# Surrogate-model predictions (not simulated directly)

K2BaLi2Al2H12 [P321]; ML-DFT (r2SCAN); electronic permittivity: 3.22
YSb₇(PO₄)₈ [Cm, monoclinic]; ML-DFT (r2SCAN); electronic permittivity by r2SCAN: 3.38
silver titanium phosphate (AgTi₂(PO₄)₃) [Cmcm, orthorhombic]; ML-hybrid DFT (HSE06); electronic permittivity: 3.40
sodium trithiophosphate (Na₃POS₃) [Cmc2₁, orthorhombic]; ML-hybrid DFT (HSE06); electronic permittivity: 3.27
Zn4Ga2As6Se3S13 [P1]; ML-hybrid DFT (HSE06); electronic permittivity: 6.43
LiCrO₃F [P2₁/c, monoclinic]; ML-hybrid DFT (HSE06); electronic permittivity: 2.87
strontium magnesium niobate (Sr₃MgNb₂O₉) [P3̄m1, trigonal]; ML-hybrid DFT (HSE06); electronic permittivity: 4.10
lanthanum magnesium niobium oxide (La₂MgNbO₆) [P2₁/c, monoclinic]; ML-DFT (r2SCAN); electronic permittivity by r2SCAN: 5.25
RbLaPo2 [R-3m]; ML-r2SCAN and r2SCAN+rVV10; electronic permittivity: 6.39
AlGe₂P [R3m, rhombohedral]; ML-DFT (r2SCAN); electronic permittivity by r2SCAN: 11.1
sodium technetium silver oxide (NaTc₂AgO₈) [R3, rhombohedral]; ML-HSE06, on the structure from r2SCAN+rVV10; electronic permittivity in HSE06: 3.61
Cd4Al6O12S [I-43m]; ML-hybrid DFT (HSE06); electronic permittivity: 2.94
potassium tetrathioantimonate (K₃SbS₄) [R3c, rhombohedral]; ML-hybrid DFT (HSE06); electronic permittivity: 3.58
Cu2AuTaTe4 [Pma2]; ML-hybrid DFT (HSE06); electronic permittivity: 8.5
MgGa₂GeN₄ [Pmn2₁, orthorhombic]; ML-DFT (r2SCAN); electronic permittivity by r2SCAN: 5.01
KNaLi₂C₂O₆ [P6̄, hexagonal]; ML-hybrid DFT (HSE06); electronic permittivity: 2.24
manganese vanadium tungsten oxide (Mn₄V₃W₃O₁₆) [P3̄m1, trigonal]; ML-HSE06, on the structure from r2SCAN+U; electronic permittivity: 5.23
K2Ca2USe6 [C2/m]; ML-DFT (r2SCAN); electronic permittivity by r2SCAN: 5.08
LiTa13O33 [C2/m]; ML-hybrid DFT (HSE06); electronic permittivity: 4.31
LaCu3S3 [P-31m]; ML-hybrid DFT (HSE06); electronic permittivity: 7.53
thallium iron oxide (TlFeO₃) [P6₃/mmc, hexagonal]; ML-DFT (r2SCAN); electronic permittivity: 6.88
Cu₂Be₂Zn₅GeS₁₀ [Pmm2, orthorhombic]; ML-DFT (r2SCAN); electronic permittivity by r2SCAN: 6.63
magnesium zirconium titanium oxide (Mg₆Zr₅TiO₁₈) [C2/m, monoclinic]; ML-DFT (r2SCAN); electronic permittivity: 3.78
K2Y2Sc2V4O16(OH)2 [P-1]; ML-DFT (r2SCAN); electronic permittivity by r2SCAN: 3.52